Properties predicted by machine learning for possibly hypothetical materials

AlZn8Co14Ni14Ag2 (P4/mmm) was studied in ML-r2SCAN meta-GGA, where its bulk modulus equals 175 GPa. In0.1875Al0.0625Ga0.75Sb/Al0.8125Ga0.1875As grown on InP(001) was studied in ML-HSE06 + spin-orbit coupling (remark: this method failed a lab check), where its electron barrier from the first layer into the second equals -0.12 eV. The (201) face of RbO2H2F (P-421m) (from the bulk band edges) was studied in ML-r2SCAN meta-GGA, where its ionization energy equals 5.96 eV. Within ML-r2SCAN meta-GGA, a neutral As vacancy in Na2Rh12As7 (P-6) (As-rich) is found to have a formation energy of 2.79 eV.